Within ML-r2SCAN, quasi-harmonic to first order, Sr2LaAg3 [Cmmm, no. 65] is found to have an average linear CTE at 300 K (r2SCAN) of 17.8 ppm/K. Within ML-r2SCAN meta-GGA, Fe4AlSi3 [P4/mmm, no. 123] is found to have a compression modulus of 262 GPa.